Task: estimate the ML-r2SCAN+rVV10 result for ordered GaAs0.8P0.2 (space group I-4, tetragonal).
Answer: predicted energy gap 1.4 eV

Q: What does ML-r2SCAN+U give for Bi4FeGa7O18 (space group P2)?
A: The predicted energy gap is 2.9 eV.